ML-r²SCAN predicts that triclinic Ca3WO6 (P-1) (remark: without LO-TO splitting) has a top optical phonon of 827 cm-1.